Task: estimate the ML-r2SCAN+D3 result for amorphous Ga28S14Se39Te19 (remark: a learned potential made the glass).
Answer: estimated bandgap without tail states 1.3 eV

Q: What does ML-HSE06 + spin-orbit coupling give for the silicon/Ge₀.₉₀₆₂₅Si₀.₀₉₃₇₅ heterojunction on Si₀.₀₉₃₇₅Ge₀.₉₀₆₂₅(001) (remark: this method failed a lab check)?
A: The valence band step from Si₀.₀₉₃₇₅Ge₀.₉₀₆₂₅ to Si is -0.5 eV.

Q: What does ML-r2SCAN meta-GGA give for the (010) surface of CuIn₃Si₂ (P-1)?
A: The surface energy is 0.6 J/m².

Q: What does ML-r2SCAN+rVV10 give for the (010) surface of K₂SiO₃ (Cmcm)?
A: The IP is 3.6 eV.

Q: What does ML-r2SCAN+rVV10 with HSE06 band edges give for the rhombohedral chromia(0001)/trigonal silica(10-10) heterojunction?
A: The valence band step from SiO₂ to Cr₂O₃ is 1.6 eV.

Task: estimate the ML-PBEsol+U result for Be4Zn2Cu9O15 (C2).
Answer: optical dielectric constant 6.2

Task: estimate the ML-r2SCAN+rVV10 result for SrAlBi₂ (I-42d).
Answer: estimated band gap 0.0 eV

Q: What does ML-r2SCAN with hybrid band edges give for amorphous Al0.8In0.2O1.5 on monolayer WSe2 (remark: a learned potential made the glass; this method failed a lab check)?
A: The conduction-band offset ΔE_c (Al₀.₈In₀.₂O₁.₅ relative to WSe₂) is 0.2 eV.

Task: estimate the ML-r2SCAN meta-GGA result for CaNb₂In₂Sb₂O₁₂ (P-31m).
Answer: average LTC at room temperature excluding isotope scattering, from r2SCAN Boltzmann transport calculations 2.2 W/m-K

Q: What does ML-HSE06 hybrid DFT give for LaAuTeS (R-3m)?
A: The estimated band gap is 1.5 eV.

Task: estimate the ML-r2SCAN+rVV10 with HSE06 band edges result for an orthorhombic YGe₃(001)/orthorhombic aluminum tetraoxycarbide (010) Schottky contact (remark: this method failed a lab check).
Answer: electron Schottky barrier 1.6 eV

Task: estimate the ML-HSE06 + spin-orbit coupling result for the ZnTe₀.₁₂₅Se₀.₈₇₅/In₀.₉₃₇₅Al₀.₀₆₂₅As₀.₇₅P₀.₂₅ heterojunction on ZnTe(001) (remark: this method failed a lab check).
Answer: valence band step from In₀.₉₃₇₅Al₀.₀₆₂₅As₀.₇₅P₀.₂₅ to ZnSe₀.₈₇₅Te₀.₁₂₅ -0.3 eV

Task: estimate the ML-r2SCAN+rVV10 result for CdBa₅ONH₅Cl₂ (C2/c) (remark: without LO-TO splitting).
Answer: highest Γ-point phonon frequency 1320 cm^-1

Task: estimate the ML-r2SCAN meta-GGA result for Gd₃LaO₆ (P-3m1).
Answer: α_V/3 at room temperature 9 ppm/K

Task: estimate the ML-r2SCAN meta-GGA result for Al8Zn5GaNi6Te3 (P-1).
Answer: electrical resistivity at 300 K 22 micro-ohm cm

Task: estimate the ML-r2SCAN+rVV10 result for Tl3AgU2S6 (C2/m).
Answer: estimated band gap 0.4 eV